Surrogate-model predictions

With ML-hybrid DFT (HSE06), we obtain for the (Se_O–In_Zn) defect complex in B4 zinc monoxide an association energy (neutral defects, energy released on pairing) of -0.08 eV.
With surrogate DFT (r2SCAN), we obtain for He_i diffusion in bixbyite diindium trioxide (q=+2) a migration barrier of 1 eV.
With ML-DFT (r2SCAN), we obtain for As migration by the interstitial mechanism in ZnSe (F-43m) (zinc-blende, charge +2) a migration barrier of 0.64 eV.
Calculations on the (Cl_i–Te_O) defect complex in hafnon (hafnium(IV) silicate) with ML-hybrid DFT (HSE06) (remark: shallow levels aren't counted) yield an ε(+/0) − E_v of 3.53 eV.
With estimated hybrid DFT (HSE06), we obtain for vanadium at an interstitial site paired with Si replacing Se in 2H-tungsten(IV) selenide an association energy (Si_Se[-] + vanadium_i[2+] ⇌ (Si_Se–vanadium_i)[+], energy released on pairing) of 1.49 eV.
With surrogate hybrid DFT (HSE06), we obtain for the (S_Ge–O_Si) defect complex in zinc-blende Si0.5Ge0.5 (F-43m, cubic) (an ordered alloy) (remark: shallow levels aren't counted) an ε(+/0) − E_v of 0.45 eV.
Calculations on Au on Si's site next to interstitial Cl in diamond cubic Si (Fd-3m) with surrogate hybrid DFT (HSE06) yield an association energy (Au_Si[0] + Cl_i[+] ⇌ (Au_Si–Cl_i)[+], energy released on pairing) of 0.85 eV.
Calculations on the (P_O–Hf_Sr) defect complex in tetragonal strontium titanium trioxide with ML-hybrid DFT (HSE06) yield an association energy (neutral defects, energy released on pairing) of 1.91 eV.
Calculations on C on O's site next to Hf on La's site in hexagonal La2O3 (P-3m1) with ML-predicted hybrid DFT (HSE06) (remark: shallow levels aren't counted) yield an ε(0/-) − E_v of 3.36 eV.
Calculations on Ga_i diffusion in rutile germanium(IV) oxide (q=+1) with estimated hybrid DFT (HSE06) yield a migration barrier of 0.58 eV.
With ML-estimated DFT (r2SCAN), we obtain for diffusion of B-site Ca via B vacancies in zinc-blende boron monoarsenide (q=-4) a migration barrier of 3.75 eV.
Calculations on the (Li_Si–I_N) defect complex in β-trisilicon tetranitride with estimated hybrid DFT (HSE06) (remark: shallow levels aren't counted) yield an ε(2-/3-) − E_v of 4.95 eV.